Estimates for ideal, clean interfaces

Calculations on rhombohedral CuInO2 (01-12) with a tetragonal CuAl2 (110) overlayer with ML-estimated r2SCAN+rVV10 (remark: this method failed a lab check: work of separation) yield a work of separation of 1.48 J/m².

With ML-estimated r2SCAN+rVV10, we obtain for orthorhombic AuSn4 (001) with a cubic SrHg (110) overlayer a work of separation of 1.57 J/m².

With ML-estimated r2SCAN+rVV10, we obtain for tetragonal La2Pd2O5 (100) with a trigonal MgAl2C2 (0001) overlayer a work of separation of 1.27 J/m².

Calculations on Fm-3m Al(100) on P63/mmc TiSe(10-10) with ML-estimated r2SCAN+rVV10 yield a work of separation of 0.93 J/m².

Calculations on rhombohedral CdCN2 (01-12) with a tetragonal BaTe2 (112) overlayer with ML-estimated r2SCAN+rVV10 yield a work of separation of 0.62 J/m².

With ML-estimated r2SCAN+rVV10, we obtain for Pm-3m HoHg(100) on P-3m1 SiTe2(01-11) a work of separation of 2.65 J/m².

With ML-estimated r2SCAN+rVV10, we obtain for C2/m Pt3Si(11-1) on P42/mnm ZnF2(101) (remark: this method failed a lab check: work of separation) a work of separation of 1.04 J/m².

Calculations on cubic Xe (111) with a fcc Co (100) overlayer with ML-estimated r2SCAN+rVV10 (remark: this method failed a lab check: work of separation) yield a work of separation of 0.16 J/m².

Calculations on L12 HfIr3 (111) with a trigonal Ta2C (0001) overlayer with ML-estimated r2SCAN+rVV10 yield a work of separation of 6.07 J/m².

With ML-estimated r2SCAN+rVV10, we obtain for rhombohedral MgB9N (0001) with a tetragonal YSi2 (001) overlayer (remark: this method failed a lab check: work of separation) a work of separation of 2.24 J/m².

With ML-estimated r2SCAN+rVV10, we obtain for orthorhombic SrN6 (113) with a tetragonal CuAlSe2 (101) overlayer a work of separation of 0.74 J/m².

Calculations on rhombohedral Y2C (10-14) with a cubic LuMg (100) overlayer with ML-estimated r2SCAN+rVV10 yield a work of separation of 2.43 J/m².